Rough figures, taken from calculations and perturbed at random.

The work of separation W_sep for I4/m Ba2CaWO6(112) on I-42d CuInSe2(110), according to approximate r²SCAN+rVV10, is 0.58 J/m^2.
For a film of LaInO3 (001) on LaYO3 (100), approximate r²SCAN+rVV10 gives the work of separation W_sep as 1.83 J/m^2.
System: a film of WTe2 (001) on NaI (110) (remark: this method failed a lab check: work of separation); functional: approximate r²SCAN+rVV10; work of separation W_sep: 0.11 J/m^2.
Note on Pd (111) in contact with Ta-terminated TaN (0001) (ε-TaN type) (remark: this method failed its lab check): work of separation W_sep with approximate r²SCAN+rVV10 is 5.60 J/m^2.
